| Compound | Symmetry | System | Functional | Estimated surface band gap [eV] |
|---|---|---|---|---|
| LaGeSe3 | P2_1/c, #14 | (10-2) surface | ML-r2SCAN | 1.73 |
| TiF5 | C2/c | (10-1) surface | ML-r²SCAN+rVV10 | 2.62 |